{"formula": "trigonal MgSi2Sb2Te2Se6", "sg": "P-31m, no. 162", "xc": "ML-HSE06", "predicted band gap [eV]": 1.20}
{"formula": "Ca3Zr4O4", "sg": "P-3m1", "xc": "ML-HSE06", "predicted band gap [eV]": 0.00}
{"formula": "tetragonal In2Cd3MnCs10Br20", "sg": "I-42d, no. 122", "xc": "ML-HSE06", "predicted band gap [eV]": 2.76}
{"formula": "rhombohedral Sn2Ag4MgBa", "sg": "R-3m, no. 166", "xc": "ML-HSE06", "predicted band gap [eV]": 0.00}
{"formula": "orthorhombic LuY3O6", "sg": "Cmc2_1, no. 36", "xc": "ML-PBE0", "predicted band gap [eV]": 6.18}
{"formula": "tetragonal LaAcI", "sg": "P4/nmm, no. 129", "xc": "ML-HSE06+D3", "predicted band gap [eV]": 0.00}
{"formula": "monoclinic MoBr2Cl2", "sg": "P2/c, no. 13", "xc": "ML-HSE06", "predicted band gap [eV]": 0.94}
{"formula": "tetragonal C6NbO5Br", "sg": "I-4m2, no. 119", "xc": "ML-HSE06", "predicted band gap [eV]": 2.78}
{"formula": "trigonal PdCa4Sr2O8", "sg": "P3m1, no. 156", "xc": "ML-HSE06", "predicted band gap [eV]": 2.75}
{"formula": "orthorhombic Pb3O5Se", "sg": "Cmc2_1, no. 36", "xc": "ML-DD-r2SCANH with spin-orbit coupling", "predicted band gap [eV]": 3.97}
{"formula": "trigonal BaSi4O9", "sg": "P321, no. 150", "xc": "ML-DD-RSH-CAM with spin-orbit coupling", "predicted band gap [eV]": 8.73}
{"formula": "Cs2Cd3Te4", "sg": "Pnma", "xc": "ML-HSE06", "predicted band gap [eV]": 2.30}
{"formula": "tetragonal MoGaH2Cl8", "sg": "P-4, no. 81", "xc": "ML-HSE06", "predicted band gap [eV]": 2.31}
{"formula": "monoclinic Mo2Ca2Cs2O9", "sg": "C2/m, no. 12", "xc": "ML-HSE06", "predicted band gap [eV]": 5.06}
{"formula": "triclinic GeOHBr", "sg": "P-1, no. 2", "xc": "ML-HSE06", "predicted band gap [eV]": 3.74}
{"formula": "triclinic Al4Cu3AgTe8", "sg": "P1, no. 1", "xc": "ML-HSE06", "predicted band gap [eV]": 2.10}
{"formula": "ZnAl6GeP8", "sg": "I-4m2", "xc": "ML-HSE06", "predicted band gap [eV]": 1.83}
{"formula": "tetragonal Ga3AgAs2Te2", "sg": "P-4m2, no. 115", "xc": "ML-DD-RSH-CAM with spin-orbit coupling", "predicted band gap [eV]": 0.79}
{"formula": "monoclinic Ni5ZnLu2O13", "sg": "P2, no. 3", "xc": "ML-HSE06", "predicted band gap [eV]": 1.89}
{"formula": "orthorhombic AlCrRbF6", "sg": "Pnma, no. 62", "xc": "ML-HSE06", "predicted band gap [eV]": 4.16}
{"formula": "BaBi4Ti4O15", "sg": "P1", "xc": "ML-HSE06", "predicted band gap [eV]": 3.70}
{"formula": "(AsH4)Br·3HF", "sg": "R3", "xc": "ML-HSE06", "predicted band gap [eV]": 5.67}
{"formula": "ZrPd7Au4", "sg": "P-1", "xc": "ML-HSE06", "predicted band gap [eV]": 0.00}
{"formula": "BaCdV2O7", "sg": "P-1", "xc": "ML-HSE06", "predicted band gap [eV]": 4.58}
{"formula": "monoclinic ordered HgBeTe1.9375Se0.0625", "sg": "C2, no. 5", "xc": "ML-HSEsol", "predicted band gap [eV]": 1.66}
{"formula": "orthorhombic CdInO4B", "sg": "Pnma, no. 62", "xc": "ML-HSE06", "predicted band gap [eV]": 3.49}
{"formula": "monoclinic ordered LiIn0.5Al0.5TeSe", "sg": "Pc, no. 7", "xc": "ML-HSE06+D3", "predicted band gap [eV]": 2.75}
{"formula": "CsH2PO4", "sg": "P21/m", "xc": "ML-HSE06", "predicted band gap [eV]": 7.12}
{"formula": "monoclinic SnZr3O7", "sg": "P2_1/m, no. 11", "xc": "ML-HSE06", "predicted band gap [eV]": 3.35}
{"formula": "Y2NiSnSe6", "sg": "C2/m", "xc": "an ML model of an optimally tuned hybrid with spin-orbit coupling", "predicted band gap [eV]": 1.13}
{"formula": "tetragonal ordered Ba0.5Sr0.5Hf0.5Zr0.5Te3", "sg": "I4/mcm, no. 140", "xc": "ML-G0W0 with spin-orbit coupling", "predicted band gap [eV]": 0.63}
{"formula": "triclinic Sn9In2Cd11Li18S39", "sg": "P1, no. 1", "xc": "ML-G0W0 with spin-orbit coupling", "predicted band gap [eV]": 2.73}